Values estimated by a neural network for possibly hypothetical materials (not calculations).

a-Te$_{0.85}$Si$_{0.15}$ by ML-DFT-HSE06 (remark: a learned potential made the glass) -> estimated gap without tail states 1.36 eV
amorphous silicon strontium oxynitride (Si$_{0.89}$Sr$_{0.11}$O$_{1.422}$N$_{0.312}$) by ML-DFT-HSE06 (remark: a learned potential made the glass) -> estimated gap with tail states 4.62 eV
amorphous La58Si36Ti6 oxide by ML-DFT-r2SCAN (remark: a learned potential made the glass) -> estimated gap with tail states 3.99 eV
amorphous silicon lanthanum magnesium oxynitride (Si$_{0.57}$La$_{0.36}$Mg$_{0.07}$O$_{0.968}$N$_{0.521}$) by ML-DFT-r2SCAN (remark: a learned potential made the glass) -> estimated gap with tail states 3.21 eV
amorphous silicon aluminum oxynitride (Si$_{0.63}$Al$_{0.37}$O$_{0.946}$N$_{0.58}$) by ML-DFT-HSE06 (remark: a learned potential made the glass) -> estimated gap with tail states 4.51 eV
amorphous Ta45Si41Al14 oxide by ML-DFT-HSE06 (remark: a learned potential made the glass) -> estimated gap with tail states 4.90 eV
a-S$_{0.78}$Sb$_{0.11}$Ga$_{0.11}$ by ML-DFT-HSE06 (remark: a learned potential made the glass) -> estimated gap without tail states 2.01 eV
a-Se$_{0.69}$Sb$_{0.16}$Ge$_{0.15}$ by ML-r2SCAN+D3 (remark: a learned potential made the glass) -> estimated gap without tail states 1.49 eV
amorphous silicon yttrium oxynitride (Si$_{0.8}$Y$_{0.2}$O$_{0.99}$N$_{0.607}$) by ML-DFT-r2SCAN (remark: a learned potential made the glass) -> estimated gap with tail states 3.55 eV
a-Se$_{0.43}$Si$_{0.4}$Te$_{0.17}$ by ML-r2SCAN+D3 (remark: a learned potential made the glass) -> estimated gap without tail states 1.93 eV
amorphous Si44Sr32Ta24 oxide by ML-DFT-HSE06 (remark: a learned potential made the glass) -> estimated gap with tail states 5.19 eV
a-Si$_{0.46}$La$_{0.39}$Sc$_{0.09}$Hf$_{0.06}$O$_{1.76}$ by ML-DFT-r2SCAN (remark: a learned potential made the glass) -> estimated gap with tail states 4.51 eV